Formula  Space group  Theory  Remark  Result
Fm-3m LiBr(100) on Fm-3m ZrO2(111)  -  ML-r2SCAN+rVV10  this method failed a lab check  work of interfacial separation 0.5 J/m^2
Mg5(AsO4)3F  P63/m  ML-HSE06  -  ion-clamped dielectric constant 2.7